Machine-learning estimates, not calculations

compound & functional & remark & result \\
\hline
α-Ga(100) on top of hexagonal WSe$_2$(0001) & ML-estimated r²SCAN+rVV10 & this method failed a lab check: work of separation & interface separation energy 0.42 J/m^2 \\
P4/mmm FePd(101) on P63/mmc Cd(10-10) & ML-estimated r²SCAN+rVV10 & - & interface separation energy 2.46 J/m^2 \\
C15 ZrW$_2$(110) on top of orthorhombic RuSb$_2$(110) & ML-estimated r²SCAN+rVV10 & this method failed a lab check: work of separation & interface separation energy 3.56 J/m^2 \\
tetragonal Nb$_5$Ge$_3$(110) on top of trigonal GeO$_2$(10-11) & ML-estimated r²SCAN+rVV10 & this method failed a lab check: work of separation & interface separation energy 2.66 J/m^2 \\
tetragonal TiH$_2$(112) on top of fcc Au(110) & ML-estimated r²SCAN+rVV10 & - & interface separation energy 2.13 J/m^2 \\
cubic DyH$_2$(111) on top of hexagonal YCu$_5$(10-10) & ML-estimated r²SCAN+rVV10 & - & interface separation energy 1.98 J/m^2 \\
Co(0001) coating on YTaO$_4$(−111) & ML-estimated r²SCAN+rVV10 & this method failed a lab check: a work of adhesion's change between two substrates & work of interfacial separation per unit area 1.15 J/m^2 \\
monoclinic TaAs$_2$(20-1) on top of tetragonal Nb$_4$O$_5$(101) & ML-estimated r²SCAN+rVV10 & - & interface separation energy 1.78 J/m^2 \\
Pnma LaRhO3(110) on R-3m MgB9N(0001) & ML-estimated r²SCAN+rVV10 & - & interface separation energy 2.5 J/m^2 \\
Cmcm CaAg(010) on F-43m YPtSb(110) & ML-estimated r²SCAN+rVV10 & this method failed a lab check: work of separation & interface separation energy 1.61 J/m^2 \\
monoclinic CoGe(110) on top of rhombohedral LaCuO$_3$(01-12) & ML-estimated r²SCAN+rVV10 & - & interface separation energy 3.05 J/m^2 \\
P4/mmm MnIr(112) on Cc Cu2SiS3(010) & ML-estimated r²SCAN+rVV10 & this method failed a lab check: work of separation & interface separation energy 2.34 J/m^2 \\
fcc Au(100) on top of rhombohedral Bi$_2$Se$_3$(0001) & ML-estimated r²SCAN+rVV10 & this method failed a lab check: work of separation & interface separation energy 0.81 J/m^2 \\
hexagonal Sc$_5$Ge$_3$(0001) on top of 1T-PdTe$_2$(0001) & ML-estimated r²SCAN+rVV10 & - & interface separation energy 2.3 J/m^2 \\
bcc V(110) on top of rhombohedral As(0001) & ML-estimated r²SCAN+rVV10 & - & interface separation energy 2.63 J/m^2 \\
cubic CdSe(111)A on top of rhombohedral MgTiO$_3$(0001) & ML-estimated r²SCAN+rVV10 & - & interface separation energy 0.59 J/m^2 \\
tetragonal Ba$_4$Sb$_2$O(001) on top of antifluorite Mg$_2$Si(111) & ML-estimated r²SCAN+rVV10 & - & interface separation energy 0.82 J/m^2 \\
tetragonal HfH$_2$(101) on top of hexagonal CaAgP(10-10) & ML-estimated r²SCAN+rVV10 & this method failed a lab check: work of separation & interface separation energy 1.84 J/m^2 \\
P6/mmm YGa2(10-11) on Cmcm Zr3AlN(001) & ML-estimated r²SCAN+rVV10 & - & interface separation energy 2.39 J/m^2 \\
cubic Si(111) on top of half-Heusler LiZnN(110) & ML-estimated r²SCAN+rVV10 & - & interface separation energy 2.23 J/m^2 \\
cubic BaSe(100) on top of rhombohedral TlBiTe$_2$(10-14) & ML-estimated r²SCAN+rVV10 & - & interface separation energy 0.68 J/m^2 \\
P63/mmc Tm(10-10) on Fm-3m NaBr(100) & ML-estimated r²SCAN+rVV10 & this method failed a lab check: work of separation & interface separation energy 0.5 J/m^2 \\
hexagonal WN(10-10) on top of orthorhombic YGe$_3$(001) & ML-estimated r²SCAN+rVV10 & - & interface separation energy 1.36 J/m^2 \\
monoclinic Hf$_2$Te(001) on top of rhombohedral Ba$_3$W$_2$O$_9$(11-20) & ML-estimated r²SCAN+rVV10 & this method failed a lab check: work of separation & interface separation energy 0.82 J/m^2 \\